{"formula": "GaMgAgTe3", "sg": "Cc, No. 9", "xc": "an ML model of an optimally tuned hybrid with spin-orbit coupling", "estimated band gap [eV]": 1.78}
{"formula": "Ta3Ca4O10", "sg": "I4/mmm, No. 139", "xc": "ML-HSE06", "estimated band gap [eV]": 0.00}
{"formula": "Ni13Pd2", "sg": "P-1", "xc": "ML-HSE06", "estimated band gap [eV]": 0.00}
{"formula": "Sr24V15O64As", "sg": "R3m, No. 160", "xc": "ML-HSE06", "estimated band gap [eV]": 5.33}
{"formula": "BiGa3Cs4S8", "sg": "P1, No. 1", "xc": "ML-HSE06", "estimated band gap [eV]": 3.55}
{"formula": "Ce8Si3GeS8", "sg": "Ama2, No. 40", "xc": "ML-HSE06", "estimated band gap [eV]": 0.05}
{"formula": "cadmium chloride (CdCl2)", "sg": "Ibam, No. 72", "xc": "ML-HSE06+D3", "estimated band gap [eV]": 4.75}
{"formula": "CoNiVHf2", "sg": "P3m1", "xc": "ML-HSE06", "estimated band gap [eV]": 0.00}
{"formula": "CaLi2As2", "sg": "I4/mmm, No. 139", "xc": "ML-HSE06", "estimated band gap [eV]": 0.00}
{"formula": "Mn4Mg4O11", "sg": "P2_1, No. 4", "xc": "ML-HSE06", "estimated band gap [eV]": 2.55}
{"formula": "Au7Y2As", "sg": "P-4m2, No. 115", "xc": "ML-HSE06", "estimated band gap [eV]": 0.00}
{"formula": "C15H14P4O6", "sg": "P-1", "xc": "ML-HSE06", "estimated band gap [eV]": 4.63}
{"formula": "Ba2CuGeS4", "sg": "Cm, No. 8", "xc": "ML-DD-r2SCANH with spin-orbit coupling", "estimated band gap [eV]": 2.26}
{"formula": "SrCdAsCl", "sg": "Pna21", "xc": "ML-HSE06 with spin-orbit coupling", "estimated band gap [eV]": 1.63}
{"formula": "technetium tetrafluoride (TcF4)", "sg": "I4/mmm, No. 139", "xc": "ML-HSE06", "estimated band gap [eV]": 3.14}
{"formula": "SnMg2SiP4", "sg": "I-4, No. 82", "xc": "ML-HSE06", "estimated band gap [eV]": 2.32}
{"formula": "Ca2Mg2ZrSi3O12", "sg": "I41/acd", "xc": "ML-HSE06", "estimated band gap [eV]": 6.19}
{"formula": "C24H18Br4O6PdS2", "sg": "P-1, No. 2", "xc": "ML-HSE06", "estimated band gap [eV]": 3.03}
{"formula": "Fe6MoV", "sg": "Pm-3, No. 200", "xc": "ML-HSE06", "estimated band gap [eV]": 0.00}
{"formula": "Pd6Ca2Si", "sg": "P-3m1, No. 164", "xc": "ML-HSE06", "estimated band gap [eV]": 0.00}
{"formula": "Cd3Ga2Ti3O12", "sg": "P1", "xc": "ML-HSE06", "estimated band gap [eV]": 4.12}
{"formula": "AlLiRb2F6", "sg": "R-3m, No. 166", "xc": "ML-HSE06", "estimated band gap [eV]": 9.87}
{"formula": "InZnYS4", "sg": "Imma, No. 74", "xc": "ML-HSE06", "estimated band gap [eV]": 1.74}
{"formula": "LiLuTeS", "sg": "P3m1", "xc": "ML-HSE06", "estimated band gap [eV]": 2.39}
{"formula": "Zn2Ir4ZrGe", "sg": "P4/mmm, No. 123", "xc": "ML-HSE06", "estimated band gap [eV]": 0.00}
{"formula": "Tm2SrGe4O12", "sg": "P4/nbm, No. 125", "xc": "ML-HSE06", "remark": "4f levels left out", "estimated band gap [eV]": 5.28}
{"formula": "Ge7H7MgNO6", "sg": "C2/c", "xc": "ML-HSE06", "estimated band gap [eV]": 3.64}
{"formula": "SnSr3Br4F4", "sg": "Cmc2_1, No. 36", "xc": "ML-HSE06", "estimated band gap [eV]": 4.48}
{"formula": "Au2CaF8", "sg": "I422, No. 97", "xc": "ML-HSE06", "estimated band gap [eV]": 4.36}
{"formula": "C7H12P4O3Se", "sg": "P2_1, No. 4", "xc": "ML-HSE06", "estimated band gap [eV]": 4.68}
{"formula": "Pt2TiSi", "sg": "P63/mmc", "xc": "ML-HSE06", "estimated band gap [eV]": 0.00}
{"formula": "In5AgSnTe6S10", "sg": "I-4", "xc": "ML-HSE06", "estimated band gap [eV]": 1.45}